formula  space group  case  theory  remark  result
amorphous Si43Ni31Al26 oxide  -  -  ML-r2SCAN+rVV10  a learned potential made the glass  Young's modulus E 87 GPa
cuprite (copper(I) oxide)  -  C(O)  ML-HSE06 hybrid DFT  further charges may be stable  (0/−1) thermodynamic transition level above the valence band edge 1.05 eV
Ce3Y5N8  R-3m  (01-15) surface  ML-r2SCAN meta-GGA  -  E_surf 1.23 J/m^2
Ta2Ni9Zn  #123  -  ML-r2SCAN meta-GGA  -  ħω_p 2.06 eV
Ag2MgSiSe3S  #8  -  ML-r2SCAN meta-GGA  -  ΔEf -0.65 eV/atom
amorphous Si8S80Ge12  -  -  ML-r2SCAN+D3  a learned potential made the glass  formation energy per atom -0.20 eV/atom
MgGa2S4  C2/c  -  ML-HSE06 hybrid DFT  -  estimated VBM–CBM gap 3.10 eV
Ga0.5Al0.5P–ZnSe0.0625S0.9375 heterointerface on a (001) In0.375Al0.625P substrate  -  -  ML-HSE06 + spin-orbit coupling  this method failed a lab check  valence band lineup (first layer measured from the second layer) 0.69 eV
MnNb2V4Cu4O20  P-31m  -  ML-r2SCAN+U  -  ΔEf -2.05 eV/atom
CaMgAgGa (110) surface  #216  -  ML-r2SCAN+rVV10  -  E_surf 0.83 J/m^2
CaTiPt  Pnma  (110) surface  ML-RPBE  -  RPBE ΔE_ads(*C) 1.80 eV
Fr5Nb4P6I5O40  #167  Li(Fr)  ML-r2SCAN with HSE06 band edges  further charges may be stable  (0/−1) thermodynamic transition level above the valence band edge 2.68 eV